formula  space group  case  functional  remark  result
a-Ge26Se74  -  -  ML-r2SCAN+D3  a learned potential made the glass  energy of formation -0.13 eV per atom
Rh3Tl2CsF12  R-3m  -  ML-r²SCAN  -  effective hole mass 5.6 m0
FeCu4LiO8  F-43m  neutral V_Cu, Cu-rich chemical potentials  ML-r2SCAN+U  -  formation enthalpy 4.91 eV
Rb2SrGeS4  I-42m  Sr on Rb's site  ML-r2SCAN with HSE06 band edges  further charges may be stable  donor level (0/+) above E_v 3.22 eV
In0.6875Al0.3125As0.3125Sb0.6875/Al0.25Ga0.75Sb on CdS0.125Se0.875(110)  -  -  ML-HSE06 with spin–orbit coupling  this method failed a lab check  valence band offset E_v(In0.6875Al0.3125As0.3125Sb0.6875) − E_v(Al0.25Ga0.75Sb) -0.04 eV
SiIr2O6  P2_1/c  -  ML-r²SCAN  -  r2SCAN-BTE orientationally averaged lattice thermal conductivity at 300 K in the isotopically pure limit 32 W/(m·K)
Ti3Re on amorphous SiO2  -  -  ML-r²SCAN  a learned potential made the glass  W_sep (unrelaxed) 3.06 J/m^2
Bi2AuBa4  R-3m  -  ML-r2SCAN+rVV10  -  predicted energy gap 0.00 eV
Ca13Al14  C2/m  -  ML-r²SCAN  -  predicted energy gap 0.00 eV
ZnS0.625Te0.375/In0.25Al0.75P on Si(110)  -  -  ML-HSE06 with spin–orbit coupling  this method failed a lab check  valence band offset E_v(ZnS0.625Te0.375) − E_v(In0.25Al0.75P) 0.37 eV
Cr2BaS4  P2_1/m  V_S  ML-DD-RSH-CAM  further charges may be stable  donor level (0/+) above E_v 1.71 eV
K2Sn2Te3  P42/ncm  -  ML-r2SCAN+rVV10  -  formation energy from the elements -0.70 eV per atom